ML-r2SCAN+rVV10 with HSE06 band edges predicts that substitutional Te on the Sb site in InSbS<sub>3</sub> (Pnma) (remark: further charges may be stable) has a transition level above valence band (+1/0) of 1.52 eV.

an ML model of a learned potential predicts that a-Si<sub>0.93</sub>Al<sub>0.07</sub>O<sub>1.087</sub>N<sub>0.585</sub> has a density of 2.60 g/cm³.

ML-HSE06 gives substitutional O on the N site in Zr<sub>2</sub>N<sub>2</sub>Se (P6<sub>3</sub>/mmc) (remark: further charges may be stable) a transition level above valence band (+1/0) of 1.16 eV.

ML-r2SCAN with HSE06's shift gives amorphous 56.2Ta<sub>2</sub>O<sub>5</sub>·28.1TiO<sub>2</sub>·15.6TeO<sub>2</sub> (remark: a learned potential made the glass; this method failed a lab check) an estimated Tauc gap of 4.30 eV.

ML-DD-RSH-CAM gives a vacant O site in Ca<sub>9</sub>Cr<sub>4</sub>Mo<sub>2</sub>O<sub>27</sub> (Cc) (remark: further charges may be stable) a transition level above valence band (+1/0) of 4.36 eV.

ML-r2SCAN+U predicts that MnNi3MoF13 (P-1) has a bulk modulus of 54 GPa.

ML-r²SCAN gives Li<sub>6</sub>Zr<sub>2</sub>AlGe<sub>2</sub>Pt<sub>7</sub> (I-43m) an estimated band gap of 0.00 eV.

ML-r²SCAN predicts that the (001) KAlF<sub>4</sub> surface (P4/mbm) (from the bulk band edges) has an ionization energy of 6.67 eV.

ML-r²SCAN predicts that a neutral vacant Nd site in Nd<sub>3</sub>Pd<sub>6</sub>Sb<sub>5</sub> (Pmmn) (in the neodymium-rich limit) has a defect formation energy of 3.94 eV.

ML-r2SCAN+rVV10 with HSE06 band edges gives the NaI(110)/RbHoSe<sub>2</sub>(10-14) heterointerface (remark: 4f levels left out) a valence offset (film less substrate) of -1.06 eV.

ML-PBEsol gives the (105) Ta<sub>3</sub>Li<sub>2</sub> surface (I4/mmm) a surface energy of 1.57 J/m2.

ML-r2SCAN+rVV10 predicts that Fm-3m LaBi(100) on Pm-3m LaPd3(111) (remark: this method failed a lab check) has a work of separation of 1.78 J/m².

ML-r²SCAN gives K<sub>4</sub>P<sub>2</sub>O<sub>6</sub>·4H<sub>2</sub>O (Cc) a shear modulus of 13.6 GPa.

ML-r²SCAN predicts that amorphous Si54P34Ti12 oxide (remark: a learned potential made the glass) has a static dielectric constant of 5.17.

ML-r2SCAN+rVV10 gives Cs3Ce2ScTe6 (C2/m) (at 300 K) an isotopically pure lattice thermal conductivity of 1.51 W/(m K).

ML-r²SCAN gives AlCu<sub>4</sub>Ni<sub>2</sub>Sn (C2/m) a bulk modulus of 156 GPa.

ML-HSE06 gives CdInAlSnP4 (I-4) an energy of formation of -0.32 eV/atom.

ML-r2SCAN+rVV10 predicts that a film of TaB<sub>2</sub>(10-11) on RbCaF<sub>3</sub>(110) (remark: this method failed a lab check) has a work of separation of 0.84 J/m².

ML-HSE06 gives ordered Y<sub>3</sub>InTe<sub>0.5</sub>Se<sub>1.5</sub> (C2/m) an estimated band gap of 0.00 eV.

ML-r²SCAN predicts that the (10-1) CaZnTi<sub>2</sub>O<sub>6</sub> surface (C2/c) (from the bulk band edges) has an ionization energy of 7.26 eV.

ML-r2SCANh predicts that Mg2Zn3SiSnP6 (I-4) (remark: without LO-TO splitting) has a top optical phonon of 454 cm-1.

an ML model of a dielectric-dependent hybrid + spin-orbit coupling predicts that the LaScO<sub>3</sub>/BiInO<sub>3</sub> heterojunction, coherently strained to (001)-oriented Y<sub>0.5</sub>Bi<sub>0.5</sub>ScO<sub>3</sub> (remark: this method failed a lab check) has an electron barrier from the first layer into the second of -1.84 eV.

ML-r²SCAN gives LaMg<sub>5</sub> (P-1) an estimated band gap of 0.00 eV.

ML-r²SCAN gives ZrNb5Ir2 (P-4m2) an energy of formation of -0.50 eV/atom.

ML-r2SCAN+rVV10 with HSE06 band edges predicts that P63mc CdSe(10-10) on Fm-3m PbTe(100) has a valence offset (film less substrate) of -0.92 eV.

ML-r2SCAN+rVV10 predicts that a-(In<sub>2</sub>O<sub>3</sub>)<sub>0.629</sub>(SnO<sub>2</sub>)<sub>0.276</sub>(Ga<sub>2</sub>O<sub>3</sub>)<sub>0.095</sub> (remark: a learned potential made the glass) has a formation energy of -1.80 eV/atom.

ML-r²SCAN gives MnNi2 (I4/mmm) a plasma frequency of 5.66 eV.

ML-r²SCAN gives Bi<sub>2</sub>Te<sub>2</sub>Se (R-3m) a shear modulus of 14.1 GPa.

ML-r²SCAN predicts that a neutral Se vacancy in CdZnSiSe4 (I-4) (Se-rich) has a defect formation energy of 2.66 eV.

ML-r2SCAN+rVV10 gives amorphous 63Nb<sub>2</sub>O<sub>5</sub>·25B<sub>2</sub>O<sub>3</sub>·12P<sub>2</sub>O<sub>5</sub> (remark: a learned potential made the glass) a formation energy of -2.70 eV/atom.

ML-r²SCAN predicts that Fe<sub>55</sub>Zr<sub>23</sub>B<sub>22</sub> metallic glass (remark: a learned potential made the glass; the modulus is about 15% above a fully relaxed glass's) has a Young's modulus of 139 GPa.

ML-r²SCAN gives Ni3Au on amorphous HfO2 (remark: a learned potential made the glass) a unrelaxed work of separation of 1.30 J/m².